Machine-learning estimates, not calculations

{"formula": "TaSb2(001) with a TaO2(100) overlayer", "xc": "ML-estimated r²SCAN+rVV10", "ideal work of separation [J m⁻²]": 2.11}
{"formula": "I-4 Cu2ZnSnS4(001) on I4/mmm BaO2(001)", "xc": "ML-estimated r²SCAN+rVV10", "ideal work of separation [J m⁻²]": 0.76}
{"formula": "LuRh2(111) with a HfB2(10-11) overlayer", "xc": "ML-estimated r²SCAN+rVV10", "ideal work of separation [J m⁻²]": 4.51}
{"formula": "Mg3Sb2(10-11) with a Sr3P2O8(0001) overlayer", "xc": "ML-estimated r²SCAN+rVV10", "ideal work of separation [J m⁻²]": 0.7}
{"formula": "YB2(11-20) with a V3B4(001) overlayer", "xc": "ML-estimated r²SCAN+rVV10", "ideal work of separation [J m⁻²]": 3.84}
{"formula": "NdTe(100) with an Ag(100) overlayer", "xc": "ML-estimated r²SCAN+rVV10", "ideal work of separation [J m⁻²]": 1.19}
{"formula": "F-43m SiGe(110) on P-4m2 Si3Ge(112) [diamond structure (110)]", "xc": "ML-estimated r²SCAN+rVV10", "ideal work of separation [J m⁻²]": 3.35}
{"formula": "HfO2(010) (Pbca) with a BaAgSb(10-10) overlayer", "xc": "ML-estimated r²SCAN+rVV10", "ideal work of separation [J m⁻²]": 0.91}
{"formula": "RbNdSe2(10-14) with an AgAlS2(110) overlayer", "xc": "ML-estimated r²SCAN+rVV10", "ideal work of separation [J m⁻²]": 0.55}
{"formula": "Rh(001) on ThO2(110)", "xc": "ML-estimated r²SCAN+rVV10", "remark": "this method failed a lab check: a work of adhesion's change between two substrates", "ideal work of separation [J m⁻²]": 1.62}
{"formula": "K(110) on W2B(101)", "xc": "ML-estimated r²SCAN+rVV10", "remark": "this method has passed no lab check, and failed one on pairs that react", "ideal work of separation [J m⁻²]": 1.24}
{"formula": "K(110) on ZrC(110)", "xc": "ML-estimated r²SCAN+rVV10", "remark": "this method has passed no lab check, and failed one on pairs that react", "ideal work of separation [J m⁻²]": 0.97}
{"formula": "P41212 Ti5Si4(101) on Pm-3m YbPd(110)", "xc": "ML-estimated r²SCAN+rVV10", "ideal work of separation [J m⁻²]": 2.61}
{"formula": "Ba2MgWO6(110) with a V3B2(201) overlayer", "xc": "ML-estimated r²SCAN+rVV10", "remark": "this method failed a lab check: work of separation", "ideal work of separation [J m⁻²]": 1.9}
{"formula": "TlI(010) with a rhombohedral Al2O3(01-12) overlayer", "xc": "ML-estimated r²SCAN+rVV10", "ideal work of separation [J m⁻²]": 0.53}
{"formula": "Ta3AlC2(0001) with a SrMg(100) overlayer", "xc": "ML-estimated r²SCAN+rVV10", "ideal work of separation [J m⁻²]": 2.47}